Machine-learning estimates for materials that may not exist

| Compound | Symmetry | Method | Ionic permittivity |
|---|---|---|---|
| antimony trisulfide | No. 2 | ML-r2SCAN and r2SCAN+rVV10 | 4.4 |
| barium aluminum tin hydride BaAlSnH | No. 156 | ML-DFT-r2SCAN | 6 |
| silver magnesium fluoride Ag₂Mg₃F₈ | No. 12 | ML-DFT-r2SCAN | 3.5 |
| SnV₂OF₁₁ | No. 14 | ML-r2SCAN+U and HSE06 | 3.7 |